Approximate values: calculated results with some random noise added.

Estimated binding energy (positive if they attract) (between neutral defects) for the Ga_Si–Na_i center in diamond cubic Si (approximate HSE06): 2.08 eV.
Turning to the Ge_La–Hf_La center in A-type La2O3 (remark: the host may rearrange around Ge_La–Hf_La(-2)), the approximate PBE0 binding energy (positive if they attract) (Ge_La(-3) + Hf_La(+1) → Ge_La–Hf_La(-2)) amounts to about 0.41 eV.
For a system consisting of the P_C–Si_C center in 4H-SiC (P6_3mc), the approximate r2SCAN lowest energy found relative to the nearest pair (charge +1, 4.36 Å apart) is about 0.02 eV.
Q: What is the approximate r2SCAN solute-vacancy binding energy (positive if they attract) for vacancy-assisted diffusion of substitutional vanadium on iridium sites in fcc Ir? A: about -0.22 eV.
